Estimates for ideal, clean interfaces

{"formula": "Cu3Sn(021) [Pmmn] on BiInO3(100) [Pna2_1]", "xc": "surrogate r2SCAN+rVV10", "remark": "this method failed a lab check: work of separation", "separation work [J m⁻²]": 1.1}
{"formula": "Ti(10-10) [P6_3/mmc] on NbB(111) [Cmcm]", "xc": "surrogate r2SCAN+rVV10", "separation work [J m⁻²]": 4.9}
{"formula": "Pm-3n Mo3Si(110) on P-6m2 LiPd(10-11)", "xc": "surrogate r2SCAN+rVV10", "separation work [J m⁻²]": 3}
{"formula": "RuO2(100) [P4_2/mnm] on Pd2Ge(10-10) [P-62m]", "xc": "surrogate r2SCAN+rVV10", "separation work [J m⁻²]": 1.7}
{"formula": "Fd-3m LaMg2(100) on P42/mnm RuO2(110)", "xc": "surrogate r2SCAN+rVV10", "separation work [J m⁻²]": 4.2}
{"formula": "CoGe(001) [C2/m] on ZrTe2(0001) [P-3m1]", "xc": "surrogate r2SCAN+rVV10", "separation work [J m⁻²]": 1.3}
{"formula": "HfSiS(001) [P4/nmm] on Ba3As14(011) [P2_1/c]", "xc": "surrogate r2SCAN+rVV10", "remark": "this method failed a lab check: work of separation", "separation work [J m⁻²]": 0.2}
{"formula": "Ag2O(110) [Pn-3m] on FeBO3(10-11) [R-3c]", "xc": "surrogate r2SCAN+rVV10", "separation work [J m⁻²]": 1.3}
{"formula": "MnBi(10-10) [P6_3/mmc] on ZrW2(110) [Fd-3m]", "xc": "surrogate r2SCAN+rVV10", "separation work [J m⁻²]": 2.8}
{"formula": "Hf3AlN(010) [Cmcm] on ScAuSn(110) [F-43m]", "xc": "surrogate r2SCAN+rVV10", "remark": "this method failed a lab check: work of separation", "separation work [J m⁻²]": 3.5}
{"formula": "Fm-3m La(100) on P-62m Pd2Ge(11-21)", "xc": "surrogate r2SCAN+rVV10", "separation work [J m⁻²]": 2.8}
{"formula": "Pm-3m LaZn(110) on Pnma YF3(010)", "xc": "surrogate r2SCAN+rVV10", "remark": "this method failed a lab check: work of separation", "separation work [J m⁻²]": 0.6}
{"formula": "CuRhO2(10-14) [R-3m] on Ca3SiO(001) [Pnma]", "xc": "surrogate r2SCAN+rVV10", "separation work [J m⁻²]": 3.3}
{"formula": "Zr2Si(001) [I4/mcm] on MgO(100) [Fm-3m]", "xc": "surrogate r2SCAN+rVV10", "remark": "this method failed a lab check: work of separation", "separation work [J m⁻²]": 1.5}
{"formula": "V5Si3(100) [I4/mcm] on KBr(100) [Fm-3m]", "xc": "surrogate r2SCAN+rVV10", "remark": "this method failed a lab check: work of separation", "separation work [J m⁻²]": 0.8}
{"formula": "FePt(001) [P4/mmm] on CuAl2(211) [I4/mcm]", "xc": "surrogate r2SCAN+rVV10", "separation work [J m⁻²]": 4.5}
{"formula": "NiSi(001) [Pnma] on NbRh3(100) [Pm-3m]", "xc": "surrogate r2SCAN+rVV10", "separation work [J m⁻²]": 4.5}
{"formula": "Ti(0001) in contact with SrF2(110)", "xc": "surrogate r2SCAN+rVV10", "remark": "this method failed a lab check: a work of adhesion's change between two substrates", "ideal work of separation (W_sep) [J m⁻²]": 0.9}
{"formula": "Mo3Ga(100) [Pm-3n] on PbF2(111) [Fm-3m]", "xc": "surrogate r2SCAN+rVV10", "remark": "this method failed a lab check: work of separation", "separation work [J m⁻²]": 1.1}
{"formula": "Ta3N5(001) [Cmcm] on CaS(100) [Fm-3m]", "xc": "surrogate r2SCAN+rVV10", "separation work [J m⁻²]": 1.1}
{"formula": "HoTl(100) [Pm-3m] on LuS(100) [Fm-3m]", "xc": "surrogate r2SCAN+rVV10", "separation work [J m⁻²]": 2}
{"formula": "HfW2(111) [Fd-3m] on PbO(100) [Pbcm]", "xc": "surrogate r2SCAN+rVV10", "remark": "this method failed a lab check: work of separation", "separation work [J m⁻²]": 1.4}
{"formula": "Pb(100) [Fm-3m] on ZrIr3(100) [Pm-3m]", "xc": "surrogate r2SCAN+rVV10", "separation work [J m⁻²]": 2.9}
{"formula": "Zr3Te(110) [I-4] on YSi2(10-10) [P6/mmm]", "xc": "surrogate r2SCAN+rVV10", "separation work [J m⁻²]": 3.3}
{"formula": "MnPd(101) [P4/mmm] on SrO(100) [Fm-3m]", "xc": "surrogate r2SCAN+rVV10", "remark": "this method failed a lab check: work of separation", "separation work [J m⁻²]": 1.2}
{"formula": "YbIn(110) [Pm-3m] on TiIr3(111) [Pm-3m]", "xc": "surrogate r2SCAN+rVV10", "separation work [J m⁻²]": 3.2}
{"formula": "CoSn2(100) [I4/mcm] on ZrW2(111) [Fd-3m]", "xc": "surrogate r2SCAN+rVV10", "separation work [J m⁻²]": 3.7}
{"formula": "CdP2(100) [Pna2_1] on Na2PtO2(001) [Immm]", "xc": "surrogate r2SCAN+rVV10", "separation work [J m⁻²]": 0.4}
{"formula": "ZnS(111)A [F-43m] on CeO2(111) [Fm-3m]", "xc": "surrogate r2SCAN+rVV10", "separation work [J m⁻²]": 1}
{"formula": "ZrW2(110) [Fd-3m] on CuInS2(110) [I-42d]", "xc": "surrogate r2SCAN+rVV10", "remark": "this method failed a lab check: work of separation", "separation work [J m⁻²]": 3.3}
{"formula": "P-6m2 WC(10-10) on P63/mmc VP(10-10)", "xc": "surrogate r2SCAN+rVV10", "separation work [J m⁻²]": 2.9}
{"formula": "Ag(111) in contact with NbSi2(11−21)", "xc": "surrogate r2SCAN+rVV10", "remark": "this method has passed no lab check, and failed one on pairs that react", "ideal work of separation (W_sep) [J m⁻²]": 2.2}